Predictions of a model fitted to DFT for real and hypothetical materials.

a Ga0.0625In0.9375P/In0.25Al0.5625Ga0.1875As0.375Sb0.625 heterostructure, coherently strained to (001)-oriented InP was studied in ML-HSE06 with spin–orbit coupling (remark: this method failed a lab check), where its Ev(In0.9375Ga0.0625P) - Ev(In0.25Al0.5625Ga0.1875As0.375Sb0.625) equals -0.8 eV.
Cd0.75Mg0.25S/In0.3125Ga0.6875As on InP(110) was studied in ML-HSE06 with spin–orbit coupling (remark: this method failed a lab check), where its Ev(Cd0.75Mg0.25S) - Ev(In0.3125Ga0.6875As) equals -1.7 eV.
Within ML-HSE06 with spin–orbit coupling, a Cd0.125Mg0.875S0.5Se0.5/Ga0.25Al0.75As heterostructure, coherently strained to (110)-oriented GaAs (remark: this method failed a lab check) is found to have an Ev(Cd0.125Mg0.875S0.5Se0.5) - Ev(Al0.75Ga0.25As) of -1.7 eV.
Within ML-HSE06 with spin–orbit coupling, an In0.3125Ga0.6875As0.4375P0.5625/In0.3125Al0.1875Ga0.5P heterostructure, coherently strained to (001)-oriented GaAs (remark: this method failed a lab check) is found to have an Ev(In0.3125Ga0.6875As0.4375P0.5625) - Ev(In0.3125Al0.1875Ga0.5P) of 0.3 eV.
a Ga0.6875Al0.3125P/CdTe0.0625S0.9375 heterostructure, coherently strained to (001)-oriented GaP was studied in ML-HSE06 with spin–orbit coupling (remark: this method failed a lab check), where its Ev(Al0.3125Ga0.6875P) - Ev(CdS0.9375Te0.0625) equals 0.2 eV.
a ZnTe/CdS heterostructure, coherently strained to (110)-oriented Ge was studied in ML-HSE06 with spin–orbit coupling (remark: this method failed a lab check), where its Ev(ZnTe) - Ev(CdS) equals 1.6 eV.
Within ML-HSE06 with spin–orbit coupling, an Al0.375Ga0.625As0.8125Sb0.1875/Al0.5In0.5As heterostructure, coherently strained to (001)-oriented InP (remark: this method failed a lab check) is found to have an Ev(Al0.375Ga0.625As0.8125Sb0.1875) - Ev(In0.5Al0.5As) of 0.4 eV.
InP/ZnTe on Zn0.375Cd0.625Se(001) was studied in ML-HSE06 with spin–orbit coupling (remark: this method failed a lab check), where its Ev(InP) - Ev(ZnTe) equals -0.5 eV.
an InP/Ga0.125In0.875As heterostructure, coherently strained to (001)-oriented In0.6875Ga0.3125Sb was studied in ML-HSE06 with spin–orbit coupling (remark: this method failed a lab check), where its Ev(InP) - Ev(In0.875Ga0.125As) equals -0.2 eV.
a Ga0.1875In0.8125As/AlSb0.75As0.25 heterostructure, coherently strained to (110)-oriented InP was studied in ML-HSE06 with spin–orbit coupling (remark: this method failed a lab check), where its Ev(In0.8125Ga0.1875As) - Ev(AlAs0.25Sb0.75) equals -0.2 eV.
a Ge/Al0.0625Ga0.9375As0.6875P0.125Sb0.1875 heterostructure, coherently strained to (001)-oriented GaAs was studied in ML-HSE06 with spin–orbit coupling (remark: this method failed a lab check), where its Ev(Ge) - Ev(Al0.0625Ga0.9375As0.6875P0.125Sb0.1875) equals 0.4 eV.
Within ML-HSE06 with spin–orbit coupling, MgS/Mg0.125Zn0.875O on In0.3125Ga0.6875N(0001) (remark: this method failed a lab check) is found to have an Ev(MgS) - Ev(Mg0.125Zn0.875O) of -1.1 eV.
a Ga0.8125Al0.1875P/AlP0.5As0.5 heterostructure, coherently strained to (001)-oriented GaP was studied in ML-HSE06 with spin–orbit coupling (remark: this method failed a lab check), where its Ev(Al0.1875Ga0.8125P) - Ev(AlAs0.5P0.5) equals 0.1 eV.
a Ga0.0625In0.9375As/InP0.8125As0.1875 heterostructure, coherently strained to (001)-oriented InP was studied in ML-HSE06 with spin–orbit coupling (remark: this method failed a lab check), where its Ev(In0.9375Ga0.0625As) - Ev(InAs0.1875P0.8125) equals 0.5 eV.
Al0.0625Ga0.9375As0.4375Sb0.5625/AlAs0.875P0.125 on GaSb(001) was studied in ML-HSE06 with spin–orbit coupling (remark: this method failed a lab check), where its Ev(Al0.0625Ga0.9375As0.4375Sb0.5625) - Ev(AlAs0.875P0.125) equals 0.7 eV.
an Al0.9375Ga0.0625As0.75P0.25/MgS heterostructure, coherently strained to (001)-oriented GaSb was studied in ML-HSE06 with spin–orbit coupling (remark: this method failed a lab check), where its Ev(Al0.9375Ga0.0625As0.75P0.25) - Ev(MgS) equals 2.0 eV.
a Si/Ga0.3125Al0.6875As heterostructure, coherently strained to (001)-oriented Si was studied in ML-HSE06 with spin–orbit coupling (remark: this method failed a lab check), where its Ev(Si) - Ev(Al0.6875Ga0.3125As) equals -0.1 eV.
an InP0.6875As0.3125/In0.25Ga0.75As0.3125P0.6875 heterostructure, coherently strained to (001)-oriented GaAs was studied in ML-HSE06 with spin–orbit coupling (remark: this method failed a lab check), where its Ev(InAs0.3125P0.6875) - Ev(In0.25Ga0.75As0.3125P0.6875) equals 0.2 eV.
Within ML-HSE06 with spin–orbit coupling, a Ga0.9375Al0.0625Sb/Al0.9375In0.0625Sb heterostructure, coherently strained to (001)-oriented GaSb (remark: this method failed a lab check) is found to have an Ev(Al0.0625Ga0.9375Sb) - Ev(In0.0625Al0.9375Sb) of 0.4 eV.
a Ga0.8125In0.1875As/In0.625Al0.125Ga0.25As heterostructure, coherently strained to (001)-oriented InP was studied in ML-HSE06 with spin–orbit coupling (remark: this method failed a lab check), where its Ev(In0.1875Ga0.8125As) - Ev(In0.625Al0.125Ga0.25As) equals 0.2 eV.
a Cd0.4375Zn0.5625S/Ga0.375Al0.625As heterostructure, coherently strained to (001)-oriented GaAs was studied in ML-HSE06 with spin–orbit coupling (remark: this method failed a lab check), where its Ev(Zn0.5625Cd0.4375S) - Ev(Al0.625Ga0.375As) equals -1.2 eV.
Within ML-HSE06 with spin–orbit coupling, an In0.0625Al0.625Ga0.3125As/GaAs heterostructure, coherently strained to (110)-oriented ZnS0.75Te0.25 (remark: this method failed a lab check) is found to have an Ev(In0.0625Al0.625Ga0.3125As) - Ev(GaAs) of -0.3 eV.
Within ML-HSE06 with spin–orbit coupling, an AlP0.5625As0.4375/In0.5Al0.375Ga0.125P heterostructure, coherently strained to (001)-oriented GaAs (remark: this method failed a lab check) is found to have an Ev(AlAs0.4375P0.5625) - Ev(In0.5Al0.375Ga0.125P) of 0.0 eV.
Within ML-HSE06 with spin–orbit coupling, Hg0.5Zn0.5S/Si on Si0.75Ge0.25(001) (remark: this method failed a lab check) is found to have an Ev(Hg0.5Zn0.5S) - Ev(Si) of -0.6 eV.